aluminum nickel boride (Al6NiB4) (#44) was studied in ML-r2SCAN meta-GGA, where its elastic constant (C12) equals 80 GPa. Within ML-r2SCAN meta-GGA, Na5CrO4N (#36) is found to have an elastic constant (C12) of 32 GPa. Within ML-r2SCAN meta-GGA, intermetallic Na2MgMn4Hg (#229) is found to have an elastic constant (C12) of 28 GPa. intermetallic Ca2PtRh2 (#71) was studied in ML-r2SCAN meta-GGA, where its elastic constant (C12) equals 102 GPa. MgPtCuGa (R3m) was studied in ML-r2SCAN meta-GGA, where its elastic constant (C12) equals 112 GPa. Within ML-r2SCAN meta-GGA, lanthanum platinum copper silicide (LaPtCuSi2) (#119) is found to have an elastic constant (C12) of 68 GPa. Within ML-r²SCAN+U, BaNa3Sr2H3O6 (P21/c) is found to have an elastic constant (C12) of 35 GPa. MgTi2RuIr2Al2 (P-4m2) was studied in ML-r2SCAN meta-GGA, where its elastic constant (C12) equals 91 GPa. yttrium copper tantalum oxide (Y7Cu16TaO32) (#4) was studied in ML-r²SCAN+U, where its elastic constant (C12) equals 114 GPa. Within ML-r2SCAN meta-GGA, cobalt silicide (Co2Si) (#129) is found to have an elastic constant (C12) of 182 GPa. Within ML-r2SCAN meta-GGA, Zr6CSN2 (#146) is found to have an elastic constant (C12) of 115 GPa. Within ML-r2SCAN meta-GGA, magnesium gallium antimonide (Mg9GaSb2) (#123) is found to have an elastic constant (C12) of 30 GPa. Within ML-r2SCAN meta-GGA, Li5CuSi3O9 (#4) is found to have an elastic constant (C12) of 51 GPa. Within ML-r2SCAN meta-GGA, niobium beryllium silicide (Nb5BeSi2) (#140) is found to have an elastic constant (C12) of 108 GPa. Within ML-r2SCAN meta-GGA, intermetallic BaCuW (#123) is found to have an elastic constant (C12) of 36 GPa. barium tin nitride (Ba3SnN) (#123) was studied in ML-r2SCAN meta-GGA, where its elastic constant (C12) equals 23 GPa. Within ML-r2SCAN meta-GGA, LaY6Pd3Pb12 (Fm-3m) is found to have an elastic constant (C12) of 48 GPa. Pa2AlCo7Ge2Rh2 (#5) was studied in ML-r2SCAN meta-GGA, where its elastic constant (C12) equals 126 GPa. Within ML-r2SCAN meta-GGA, Ce5Hf5C7 (P42/m) is found to have an elastic constant (C12) of 57 GPa. Y6IrSe5 (C2/m) was studied in ML-r²SCAN+rVV10, where its elastic constant (C12) equals 42 GPa. Within ML-r2SCAN meta-GGA, intermetallic OsRh2Pt (#123) is found to have an elastic constant (C12) of 180 GPa. Within ML-r2SCAN meta-GGA, La2RhIrGe4 (Amm2) is found to have an elastic constant (C12) of 78 GPa. intermetallic Pd4TiPt5 (#123) was studied in ML-r2SCAN meta-GGA, where its elastic constant (C12) equals 162 GPa. Y28Mn7Zn2Ni22Pd6 (#22) was studied in ML-r2SCAN meta-GGA, where its elastic constant (C12) equals 60 GPa. scandium nitride (Sc3N) (#20) was studied in ML-r2SCAN meta-GGA, where its elastic constant (C12) equals 52 GPa. Within ML-r2SCAN meta-GGA, Ti4MoN4 (I4/m) is found to have an elastic constant (C12) of 156 GPa. Within ML-r2SCAN meta-GGA, YTi2Cu2 (I4/mmm) is found to have an elastic constant (C12) of 81 GPa. Within ML-r2SCAN meta-GGA, ThGe2Al10 (#63) is found to have an elastic constant (C12) of 62 GPa. intermetallic Mg2InGa3 (#15) was studied in ML-r2SCAN meta-GGA, where its elastic constant (C12) equals 42 GPa. lanthanum zinc palladium phosphide (La2ZnPdP2) (#187) was studied in ML-r2SCAN meta-GGA, where its elastic constant (C12) equals 80 GPa. Within ML-r2SCAN meta-GGA, Sc4Pt2MgAg (R-3m) is found to have an elastic constant (C12) of 86 GPa. Within ML-r2SCAN meta-GGA, Mn3Si2Mo3Rh (#11) is found to have an elastic constant (C12) of 124 GPa.